Surrogate-model predictions

Formula & Symmetry & System & Functional & Remark & Result \\
\hline
HfO2 & Pca21 & C_O-In_Hf pair & estimated HSE06 & shallow levels aren't counted & depth of the -1/-3 level below the CBM 2.71 eV \\
bixbyite In2O3 & Ia-3 & In monovacancy paired with Sr substituting for In at nearest-neighbour distance & surrogate HSE06 & shallow levels aren't counted & depth of the 0/-1 level below the CBM 1.12 eV \\